Q: What does ML-r²SCAN+rVV10 give for a-W–Ge–Se–S (42 at.% W, 25 at.% Ge, 7 at.% Se and 26 at.% S) (remark: a learned potential made the glass)?
A: The density is 9.92 g/cm³.

Task: estimate the ML-r²SCAN with HSE06 band edges result for VNi3 on O-terminated diamond(110) (remark: this method failed a lab check).
Answer: electron barrier 3.41 eV

Task: estimate the ML model of the study of adsorption in HSE06+D4 (starting from r²SCAN's structures) result for the Ti₄Ni₂N (311) surface (#227).
Answer: adsorption energy of O by HSE06+D4 -3.42 eV

Q: What does ML-hybrid DFT (HSE06) give for LaNaZnAs₂ (#156)?
A: The electronic permittivity is 10.5.

Q: What does ML-r²SCAN+rVV10 with HSE06 band edges give for Fm-3m ZrN(100) on F-43m AlAs(100) (remark: this method failed a lab check)?
A: The electron barrier is 0.80 eV.

Q: What does ML-r²SCAN+rVV10 with HSE06 band edges give for barium-site potassium (KBa) in BaAl₄P₄Se (#160) (remark: further charges may be stable)?
A: The transition level above valence band (+1/0) is 0.07 eV.

Task: estimate the ML-hybrid DFT (HSE06) result for Te6O11Cl2 (Cmcm).
Answer: electronic permittivity 4.50

Q: What does an ML model of the study of adsorption in HSE06 (starting from r²SCAN's structures) give for the Ce₁₃Te₂ (001) surface (#2)?
A: The adsorption energy of H by HSE06 is -0.94 eV.